crystal, space group, method, transverse wave speed c_T [km/s]
monoclinic Sr₂MnO₃(TlO₄), No. 8, ML-r2SCAN+U, 1.9
Ag3Pt2Au, P4/mmm, ML-DFT-r2SCAN, 1.7